crystal	symmetry	method	formation energy from the elements [eV per atom]
Ni3Pd4PtZnZr	I-4m2	ML-DFT-r2SCAN	-0.39